Surrogate-model predictions

crystal & space group & system & method & result \\
\hline
polar orthorhombic hafnium(IV) oxide & #29 & nearest-neighbor $\mathrm{Mo_{Hf}}$–$\mathrm{C_{O}}$ pair & surrogate HSE06 & binding energy (positive if they attract) (C_O(-2) + Mo_Hf(-1) → C_O–Mo_Hf(-3)) 0.2 eV \\
4H-carborundum & #186 & nearest-neighbor $\mathrm{Pd_{C}}$–$\mathrm{C_{Si}}$ pair & ML-estimated HSE06 & binding energy (positive if they attract) (Fermi level at the valence band's top) 2.39 eV \\